Estimated by a model fitted to DFT

According to ML-predicted r2SCAN+rVV10, InAs(111)A/Bi$_4$Te$_3$(10-14) has a work of interfacial separation of 0.95 J/m^2. According to ML-predicted r2SCAN+rVV10, Im-3m Na(100) on I4/mmm Pt2Si(112) has a work of interfacial separation of 1.95 J/m^2. According to ML-predicted r2SCAN+rVV10, MoP$_2$(111)/LaCd(100) has a work of interfacial separation of 2.7 J/m^2. According to ML-predicted r2SCAN+rVV10, YZn(110)/NbTe$_4$(100) has a work of interfacial separation of 1.79 J/m^2. At the ML-predicted r2SCAN+rVV10 level, TmIn$_3$(100)/PtSe$_2$(0001) shows a work of interfacial separation of 1.27 J/m^2. At the ML-predicted r2SCAN+rVV10 level, Pnma Ni2Si(101) on Pa-3 PdAs2(111) shows a work of interfacial separation of 2.63 J/m^2. At the ML-predicted r2SCAN+rVV10 level, Pd$_2$B(110)/KAgO(101) (remark: this method failed a lab check: work of separation) shows a work of interfacial separation of 1.36 J/m^2. At the ML-predicted r2SCAN+rVV10 level, ThN(100)/Ni$_3$Se$_2$(10-11) shows a work of interfacial separation of 2.04 J/m^2. According to ML-predicted r2SCAN+rVV10, PrCd(111)/PrHg(110) has a work of interfacial separation of 1.86 J/m^2. According to ML-predicted r2SCAN+rVV10, FePd(001)/K$_3$OI(110) (remark: this method failed a lab check: work of separation) has a work of interfacial separation of 0.57 J/m^2. According to ML-predicted r2SCAN+rVV10, the Fe(110)–BeO(11−20) interface (remark: this method failed a lab check: a work of adhesion's change between two substrates) has a work of separation (WoS) of 1.18 J/m^2. According to ML-predicted r2SCAN+rVV10, the Zn(0001)–BeAl$_2$O$_4$(101) interface (remark: this method failed a lab check: a work of adhesion's change between two substrates) has a work of separation (WoS) of 0.68 J/m^2. At the ML-predicted r2SCAN+rVV10 level, YN(100)/LiZnN(100) shows a work of interfacial separation of 2.1 J/m^2. At the ML-predicted r2SCAN+rVV10 level, BaBiO$_3$(10-1)/Cu$_3$TaTe$_4$(110) shows a work of interfacial separation of 0.88 J/m^2. According to ML-predicted r2SCAN+rVV10, WSe$_2$(0001)/orthorhombic BaTiO$_3$(100) has a work of interfacial separation of 0.5 J/m^2. At the ML-predicted r2SCAN+rVV10 level, Y$_5$Ge$_3$(10-10)/LaRh$_2$(110) shows a work of interfacial separation of 3.06 J/m^2.